Read every value below as a machine-learned estimate of what the stated method would give, not as a calculation or measurement. Some random noise has been added.

Based on estimated hybrid DFT (HSE06), the binding energy (positive = bound) for neutral defects for a niobium–nickel defect pair (Nb_i–Ni_i) in rutile germanium dioxide (P42/mnm) is estimated at 1.1 eV.
The estimated hybrid DFT (HSE06) functional places the binding energy (positive if they attract) (between neutral defects) for the Ag$_\text{i}$–Br$_\text{O}$ pair in rutile (TiO$_{2}$) at -0.4 eV.
Using estimated hybrid DFT (HSE06), we find that the binding energy (positive if they attract) (between neutral defects) for the vacancy-Sb pair (Vac_O–Sb_O) in beta-gallium oxide is 1.0 eV.
For monolayer WSe2 with vanadium substituting for W sitting right next to lithium occupying one W site, the estimated hybrid DFT (HSE06) complex binding energy (sum of the two neutral formation energies minus that of the neutral pair) is 0.4 eV.
The binding energy (energy released when two neutral defects form a neutral pair) obtained with estimated hybrid DFT (HSE06) for substitutional oxygen on the Mo site and nitrogen at a site normally held by Mo on neighbouring sites in monolayer MoTe2 is about 0.6 eV.
For one tin atom in place of a host W atom and one nitrogen atom adsorbed on the sheet side by side in monolayer WSe2, the estimated hybrid DFT (HSE06) neutral-state binding energy is 1.0 eV.
Here the association energy for neutral defects (energy cost of separating the pair) for Mn on C's site next to interstitial Zr in C (Fd-3m) is given by estimated hybrid DFT (HSE06) as 7.6 eV.
The estimated hybrid DFT (HSE06) prediction for the complex binding energy (energy cost of separating the pair) for neutral pair from neutral constituents of a nearest-neighbor Mo_Ga–Ta_i pair in zinc blende GaSb (F-43m) is 2.07 eV.
With the estimated hybrid DFT (HSE06) functional, the neutral-pair binding energy for monolayer MoS2 with a single platinum adatom sitting right next to phosphorus at a site normally held by Mo works out to 3.9 eV.
With estimated hybrid DFT (HSE06), the binding energy of the complex (positive = bound) for neutral pair from neutral constituents for Ti on Zn's site next to interstitial Mn in wurtzite ZnO (P63mc) is 0.7 eV.
